- Ga2TeSe2 [Cc], neutral Se vacancy, Se-rich: ML-r2SCAN+rVV10 formation energy 1.9 eV
- ordered SrLiAsSe₂.₅S₀.₅ [C2/m, #12]: ML-r2SCAN+rVV10 mean electron effective mass 0.4 m_e
- Pd(111) deposited on MoO₃(100): ML-r2SCAN+rVV10 (remark: this method failed a lab check) work of separation 0.7 J/m²
- Sc/CdSe(10-10) Schottky junction: ML-r²SCAN interface energy -2.3 J/m²
- a-SiO₂/(Pb,P)O_x/a-HfO₂ (Pb:P = 75:25 in the interlayer): ML-r²SCAN (remark: a learned potential made the glass; this method failed a lab check; the HfO2 is largely crystalline) threshold shift -0.86 V
- junction between β-(AlₓGa₁₋ₓ)₂O₃ (x = 0.375) and β-Al₁.₂₅In₀.₅Ga₀.₂₅O₃ (substrate: β-Ga₂O₃(−201)): an ML model of a dielectric-dependent hybrid with spin–orbit coupling (remark: this method failed a lab check) electron barrier from the first layer into the second 0.1 eV
- YAs on AlGaN2(10-10): ML-r²SCAN interface energy 1.6 J/m²
- amorphous Sc₀.₆₅Ge₀.₃₅OxNy (N/(N+O) = 0.28): an ML model of a learned potential density 4.0 g/cm³
- RaYCrO4 [R-3]: ML-r2SCAN+U hole mass 8 m_e
- a-SiO₂/(V,Th)O_x/a-HfO₂ (V:Th = 75:25 in the interlayer): ML-r²SCAN (remark: a learned potential made the glass; this method failed a lab check; the HfO2 is largely crystalline) threshold shift -0.24 V
- amorphous Ta39Al37Ge24 oxynitride with 40% N: an ML model of a learned potential density 5.6 g/cm³
- Zn2PbTa2O8 [P2/c]: ML-r2SCAN+U hole mass 2.9 m_e